Rough figures, taken from calculations and perturbed at random.

The table lists the approximate r2SCAN Em (3D) for the Ca–vacancy pair moving on the B sublattice in boron nitride (F-43m, zinc-blende, charge state -4) as about 4.34 eV.
Evaluating the migration energy barrier Em parallel to the (0 0 1) plane for Na migration by the interstitial mechanism in Al2O3 (R-3c, corundum, charge +1) with approximate HSE06 gives about 2.7 eV.
Using approximate HSE06, we find that the Em (3D) for the C–vacancy pair moving on the O sublattice in yttrium(III) oxide (Ia-3, bixbyite, charge state 0) is 2.62 eV.
The table lists the approximate HSE06 migration energy barrier Em parallel to the (0 0 1) plane for Sb diffusing interstitially in titania (P4₂/mnm, rutile, charge state +5) (remark: r2SCAN's barrier changed by -0.58 eV from the smaller supercell to the larger, so it may not be converged in the cell's size) as about 1.44 eV.
As for Sb diffusing interstitially in tungsten disulphide (P6₃/mmc, bulk 2H, charge state 0, unpaired electrons: 1) (remark: r2SCAN's barrier changed by -0.34 eV from the smaller supercell to the larger, so it may not be converged in the cell's size), the migration energy barrier Em parallel to the (0 0 1) plane with approximate HSE06 comes out at about 1.08 eV.
Applied to Mg diffusing interstitially in gallia (C2/m, β-phase, charge state +2), approximate HSE06 gives the migration barrier along [0 1 0] as 0.2 eV.
In approximate r2SCAN, the Em (3D) associated with C diffusing interstitially in aluminium arsenide (F-43m, zinc-blende, charge state 0, unpaired electrons: 2) (remark: The search reached its limit of time before it had tried every likely hop, so a lower path is likelier than usual; If the spin changes on the way, to 0 unpaired electrons, the barrier in r2SCAN could be as low as 0.93 eV; If the spin changes on the way, to 0 unpaired electrons, the barrier in HSE06 could be as low as 0.80 eV) is 1.5 eV.
With the approximate HSE06 functional, the migration barrier along [0 0 1] for La migration by the interstitial mechanism in ZrSiO4 (I41/amd, zircon-type, charge +3) (remark: In r2SCAN a form with the displaced host atom further from the guest, or the host further rearranged, lies up to 0.2 eV below the lowest compact form) works out to 2.32 eV.
Here the Em (3D) for the Cu–vacancy pair moving on the Zn sublattice in zinc telluride (F-43m, zinc-blende, charge state -3) (remark: The guest and the vacancy have formal charges of one sign, so they may repel, and be kept together only by the definition) is given by approximate r2SCAN as 0.65 eV.
For Sn diffusing interstitially in aluminium oxide (C2/m, θ-phase, charge state 0), the approximate HSE06 migration barrier along [0 1 0] is 0.58 eV.
Density functional theory with approximate r2SCAN puts the Em (3D) for the Nb–vacancy pair moving on the Pt sublattice in platinum (Fm-3m, fcc) (remark: The lowest form has the vacancy as far from the guest as the definition allows, so they may repel, and be kept together only by the definition) at 1.9 eV.
The approximate HSE06 number for the Em (3D) of Ni diffusing interstitially in carborundum (F-43m, 3C, charge state 0) is about 2.50 eV.
The approximate r2SCAN value of the Em (3D) for P diffusing interstitially in carborundum (F-43m, 3C, charge state +1, unpaired electrons: 2) (remark: If the spin changes on the way, to 0 unpaired electrons, the barrier in HSE06 could be as low as 2.20 eV) is 2.89 eV.
